ML estimates for real and hypothetical materials:

Q: What does ML-DFT (PBEsol) give for RuPd<sub>3</sub>Be<sub>16</sub>Al<sub>4</sub> (P2<sub>1</sub>, no. 4)?
A: The resistivity ρ at 300 K is 22 μΩ cm.

Task: estimate the ML-r2SCAN meta-GGA result for La<sub>6</sub>Y<sub>4</sub>Mn<sub>5</sub>Al<sub>15</sub> (P6<sub>3</sub>/mmc, no. 194).
Answer: resistivity ρ at 300 K 152 μΩ cm

Q: What does ML-DFT (PBEsol) give for Ca<sub>2</sub>PtGa<sub>7</sub> (P-4m2, no. 115)?
A: The resistivity ρ at 300 K is 22 μΩ cm.

Task: estimate the ML-r2SCAN meta-GGA result for Hf<sub>3</sub>YN<sub>4</sub> (R-3m, no. 166).
Answer: resistivity ρ at 300 K 17 μΩ cm

Task: estimate the ML-DFT (PBEsol) result for Ta<sub>2</sub>Ti<sub>6</sub>Sn<sub>6</sub>TeW<sub>2</sub>O (P-31m, no. 162).
Answer: resistivity ρ at 300 K 73 μΩ cm

Q: What does ML-DFT (PBEsol) give for Y<sub>2</sub>In<sub>2</sub>Rh<sub>2</sub>Se<sub>4</sub>S (P2/m, no. 10)?
A: The resistivity ρ at 300 K is 100 μΩ cm.

Q: What does ML-r2SCAN meta-GGA give for Hf<sub>5</sub>TaN<sub>6</sub> (C2/m, no. 12)?
A: The resistivity ρ at 300 K is 26 μΩ cm.

Task: estimate the ML-r2SCAN meta-GGA result for NdMg<sub>2</sub>Si<sub>2</sub> (I4/mmm, no. 139).
Answer: resistivity ρ at 300 K 23 μΩ cm

Q: What does ML-PBEsol+SOC give for Mn<sub>2</sub>GeSbPd<sub>12</sub> (P4/mmm, no. 123)?
A: The resistivity ρ at 300 K is 27 μΩ cm.

Task: estimate the ML-r2SCAN meta-GGA result for YAu<sub>2</sub> (I4/mmm, no. 139).
Answer: resistivity ρ at 300 K 10 μΩ cm

Q: What does ML-PBEsol+SOC give for AgAu<sub>6</sub>Zn<sub>5</sub> (Cmmm, no. 65)?
A: The resistivity ρ at 300 K is 8 μΩ cm.

Q: What does ML-r2SCAN meta-GGA give for Ta12GeAu3N4 (Cmcm)?
A: The resistivity ρ at 300 K is 84 μΩ cm.

Q: What does ML-r2SCAN meta-GGA give for CuWO3 (Imm2)?
A: The resistivity ρ at 300 K is 38 μΩ cm.

Q: What does ML-r2SCAN meta-GGA give for CaPd<sub>2</sub>Ge<sub>3</sub> (P6/mmm, no. 191)?
A: The resistivity ρ at 300 K is 29 μΩ cm.

Task: estimate the ML-r2SCAN meta-GGA result for Hf4Ta12CSe3N3 (P-3).
Answer: resistivity ρ at 300 K 74 μΩ cm

Q: What does ML-PBEsol+SOC give for Zn<sub>4</sub>Ni<sub>3</sub>Pt<sub>5</sub> (Pmm2, no. 25)?
A: The resistivity ρ at 300 K is 12 μΩ cm.

Task: estimate the ML-DFT (PBEsol) result for Ta<sub>3</sub>Ge<sub>2</sub> (P4/mbm, no. 127).
Answer: resistivity ρ at 300 K 62 μΩ cm

Task: estimate the ML-r2SCAN meta-GGA result for Ti<sub>3</sub>Be<sub>4</sub>C<sub>5</sub> (R-3m, no. 166).
Answer: resistivity ρ at 300 K 14 μΩ cm

Q: What does ML-r2SCAN meta-GGA give for LaGe<sub>2</sub> (P6/mmm, no. 191)?
A: The resistivity ρ at 300 K is 43 μΩ cm.

Q: What does ML-r2SCAN meta-GGA give for Ti4C2BiS (P-6m2)?
A: The resistivity ρ at 300 K is 24 μΩ cm.

Q: What does ML-DFT (PBEsol) give for ScBeSi (P-6m2, no. 187)?
A: The resistivity ρ at 300 K is 14 μΩ cm.

Q: What does ML-r2SCAN meta-GGA give for Cu<sub>3</sub>InC (Pm-3m, no. 221)?
A: The resistivity ρ at 300 K is 16 μΩ cm.

Task: estimate the ML-r2SCAN meta-GGA result for Ca<sub>2</sub>Cu<sub>2</sub>As<sub>3</sub> (Cmcm, no. 63).
Answer: resistivity ρ at 300 K 46 μΩ cm

Task: estimate the ML-r2SCAN meta-GGA result for V<sub>3</sub>N<sub>2</sub> (R-3c, no. 167).
Answer: resistivity ρ at 300 K 58 μΩ cm